Task: estimate the ML model of a learned potential result for glassy Si0.58Y0.17Al0.16Sr0.09OxNy (N/(N+O) = 0.27).
Answer: mass per unit volume 3.33 g/cm3

Q: What does an ML model of a learned potential give for glassy Al0.45Si0.27Y0.17Ta0.11O1.745?
A: The mass per unit volume is 3.79 g/cm3.

Task: estimate the ML model of a learned potential result for amorphous Mg87Y13 oxide.
Answer: mass per unit volume 3.35 g/cm3

Task: estimate the ML model of a learned potential result for amorphous Ge18Si11S60Se11.
Answer: mass per unit volume 2.28 g/cm3

Q: What does an ML model of a learned potential give for glassy Si0.62Ta0.3Al0.08O2.11?
A: The mass per unit volume is 3.64 g/cm3.

Task: estimate the ML model of a learned potential result for amorphous Si18Sb23Ge8Se36S15.
Answer: mass per unit volume 3.86 g/cm3

Q: What does an ML model of a learned potential give for glassy Si0.46Sr0.33La0.15Sc0.06O1.565?
A: The mass per unit volume is 3.89 g/cm3.

Q: What does an ML model of a learned potential give for amorphous Ge11Sb9Se61S19?
A: The mass per unit volume is 3.95 g/cm3.

Q: What does an ML model of a learned potential give for amorphous Si47Y45Ti8 oxynitride with 37% N?
A: The mass per unit volume is 4.07 g/cm3.

Task: estimate the ML model of a learned potential result for glassy Si0.6Ta0.3Sc0.1OxNy (N/(N+O) = 0.3).
Answer: mass per unit volume 4.40 g/cm3

Task: estimate the ML model of a learned potential result for amorphous Y36Si34Co30 oxynitride with 20% N.
Answer: mass per unit volume 4.15 g/cm3

Task: estimate the ML model of a learned potential result for amorphous La41Si30Ta29 oxynitride with 40% N.
Answer: mass per unit volume 6.09 g/cm3

Task: estimate the ML model of a learned potential result for amorphous Ge65Ti32Sc3 oxide.
Answer: mass per unit volume 3.53 g/cm3

Q: What does an ML model of a learned potential give for amorphous As85Ta9Al6 oxynitride with 19% N?
A: The mass per unit volume is 4.28 g/cm3.

Q: What does an ML model of a learned potential give for amorphous Si57Y43 oxide?
A: The mass per unit volume is 3.59 g/cm3.

Task: estimate the ML model of a learned potential result for glassy Si0.83Ti0.17O2.
Answer: mass per unit volume 2.31 g/cm3

Q: What does an ML model of a learned potential give for glassy Te0.62La0.22Ta0.12Al0.04O1.93?
A: The mass per unit volume is 5.26 g/cm3.

Q: What does an ML model of a learned potential give for glassy Ge14S14Se46Si26?
A: The mass per unit volume is 3.19 g/cm3.

Q: What does an ML model of a learned potential give for glassy Ga12S14Sb11Se63?
A: The mass per unit volume is 4.38 g/cm3.

Task: estimate the ML model of a learned potential result for glassy Ga23Te77.
Answer: mass per unit volume 5.42 g/cm3

Q: What does an ML model of a learned potential give for glassy Ti0.47La0.26Ga0.27OxNy (N/(N+O) = 0.18)?
A: The mass per unit volume is 5.04 g/cm3.

Q: What does an ML model of a learned potential give for amorphous Ge26As23Si13Se38?
A: The mass per unit volume is 4.21 g/cm3.

Q: What does an ML model of a learned potential give for glassy Y0.51Si0.39Ti0.1OxNy (N/(N+O) = 0.14)?
A: The mass per unit volume is 4.13 g/cm3.

Task: estimate the ML model of a learned potential result for glassy Ge42S14Se33Si11.
Answer: mass per unit volume 3.96 g/cm3